Within ML-r2SCAN+SOC, ZrP₄O₁₂ [C2/c] is found to have a valence spin splitting coefficient α of 0.0000 eV Å.
K₃WS₃ [C2/m] was studied in ML-r2SCAN+SOC, where its valence spin splitting coefficient α equals 0.0000 eV Å.
Within ML-r2SCAN+SOC, AlS₂F [Pm] is found to have a valence spin splitting coefficient α of 0.0556 eV Å.
Within ML-r2SCAN+SOC, Zr₄H₈SNOF [P-1] is found to have a valence spin splitting coefficient α of 0.0000 eV Å.
Within ML-r2SCAN+SOC, Ba12Hg8Ge6Cl6O23F12 [P21/c] is found to have a valence spin splitting coefficient α of 0.0000 eV Å.
CsSrAsS₄ [P2₁/m] was studied in ML-r2SCAN+SOC, where its valence spin splitting coefficient α equals 0.0000 eV Å.
K₃InCl₆ [P2₁/c] was studied in ML-r2SCAN+SOC, where its valence spin splitting coefficient α equals 0.0000 eV Å.
CH₂ClI [Pna2₁] was studied in ML-r2SCAN+SOC, where its valence spin splitting coefficient α equals 0.1943 eV Å.
Within ML-r2SCAN+SOC, Sr₂Sc₂Tl₂Br₉F₃ [P1] is found to have a valence spin splitting coefficient α of 0.1312 eV Å.
Within ML-r2SCAN+SOC, MgZnS₂ [Pnma] is found to have a valence spin splitting coefficient α of 0.0001 eV Å.
Cu2CoSiTe4 [I-42m] was studied in ML-r2SCAN+SOC, where its valence spin splitting coefficient α equals 0.1533 eV Å.
K2Mg3SiAs4 [C222] was studied in ML-r2SCAN+SOC, where its valence spin splitting coefficient α equals 0.1426 eV Å.
LiBaGdTe₃ [Cmcm] was studied in ML-r2SCAN+SOC, where its valence spin splitting coefficient α equals 0.0000 eV Å.
Within ML-r2SCAN+SOC, CsSr₄Tl₇Se₈ [R-3m] is found to have a valence spin splitting coefficient α of 0.0000 eV Å.
Within ML-r2SCAN+SOC, SrLaAgSeS₂ [Cmcm] is found to have a valence spin splitting coefficient α of 0.0000 eV Å.
Within ML-r2SCAN+SOC, K₂SnI₆ [P4/mnc] is found to have a valence spin splitting coefficient α of 0.0000 eV Å.